Surrogate-model predictions

crystal; space group; case; theory; remark; result
diamond cubic Si; Fd-3m; interstitial Cr next to interstitial Fe; ML-HSE; shallow levels aren't counted; (+/0) thermodynamic transition level below the conduction band edge 0.11 eV
beta-Si₃N₄; -; interstitial potassium next to a nitrogen interstitial (Kᵢ–Nᵢ); estimated HSE; shallow levels aren't counted; (2+/+) thermodynamic transition level below the conduction band edge 5.21 eV
baddeleyite-type HfO₂; -; iodine on the oxygen site next to a hafnium interstitial (I_O–Hfᵢ); ML-estimated HSE; shallow levels aren't counted; (3+/2+) thermodynamic transition level below the conduction band edge 1.43 eV
wurtzite BeO; P63mc; P on Be's site next to Sc on Be's site; ML-predicted HSE; shallow levels aren't counted; (4+/2+) thermodynamic transition level below the conduction band edge 7.16 eV
monoclinic ZrO₂; -; tungsten on the zirconium site next to interstitial chlorine (W_Zr–Clᵢ); ML-predicted HSE; shallow levels aren't counted; (4+/3+) thermodynamic transition level below the conduction band edge 5.12 eV
MgO; -; vacancy on the magnesium sublattice next to interstitial carbon (V_Mg–Cᵢ); ML-estimated HSE; shallow levels aren't counted; (2+/0) thermodynamic transition level below the conduction band edge 4.36 eV
AlN; -; tin on the aluminum site next to interstitial hydrogen (Sn_Al–Hᵢ); surrogate HSE; shallow levels aren't counted; (2+/0) thermodynamic transition level below the conduction band edge 3.16 eV
GaN; -; manganese on the gallium site next to zinc on the gallium site (Mn_Ga–Zn_Ga); ML-predicted HSE; shallow levels aren't counted; (-/2-) thermodynamic transition level below the conduction band edge 0.92 eV
ceria (CeO2); Fm-3m; P on O's site next to W on Ce's site; ML-estimated HSE; shallow levels aren't counted; (8+/7+) thermodynamic transition level below the conduction band edge 3.22 eV
hafnon (HfSiO₄); -; antimony on the hafnium site next to scandium on the silicon site (Sb_Hf–Sc_Si); surrogate HSE; shallow levels aren't counted; (2-/3-) thermodynamic transition level below the conduction band edge 0.4 eV
C-type Y₂O₃; -; carbon on the yttrium site next to gallium on the yttrium site (C_Y–Ga_Y); ML-predicted HSE; shallow levels aren't counted; (4-/5-) thermodynamic transition level below the conduction band edge 0.12 eV
α-quartz SiO₂; -; aluminum on the silicon site next to interstitial nitrogen (Al_Si–Nᵢ); ML-estimated HSE; shallow levels aren't counted; (-/2-) thermodynamic transition level below the conduction band edge 2.53 eV
alpha-Al2O3; R-3c; Cl on O's site next to Si on O's site; ML-predicted HSE; shallow levels aren't counted; (5+/3+) thermodynamic transition level below the conduction band edge 6.13 eV
HfZrO4; Pc; C on O's site next to Ca on Zr's site, an ordered alloy; ML-predicted HSE; shallow levels aren't counted; (4+/2+) thermodynamic transition level below the conduction band edge 2.7 eV
hexagonal La₂O₃; P3̄m1; nickel on the lanthanum site next to strontium on the lanthanum site (Ni_La–Sr_La); ML-predicted HSE; shallow levels aren't counted; (0/-) thermodynamic transition level below the conduction band edge 4.25 eV
diamond-cubic Ge; Fd-3m; Bi on Ge's site next to interstitial C; surrogate HSE; shallow levels aren't counted; (0/-) thermodynamic transition level below the conduction band edge 0.12 eV